compound & space group & case & theory & remark & result \\
\hline
amorphous Ge27In24Se49 & - & - & ML-r²SCAN & a learned potential made the glass & static relative permittivity 23.8 \\
amorphous Si$_{23.6}$Mg$_{7.7}$Y$_{5.5}$O$_{63.2}$ & - & - & ML-r²SCAN & a learned potential made the glass & energy of formation (E$_{form}$) -3.06 eV/atom \\
Fe$_3$Si & Pm$\bar{3}$m & neutral silicon vacancy, silicon-rich environment & ML-r²SCAN & - & ΔE$_f$ 2.79 eV \\
Sc3Ga2 & P4/mbm & (311) surface & ML-r²SCAN & - & E$_{vac}$ − E$_F$ 3.70 eV \\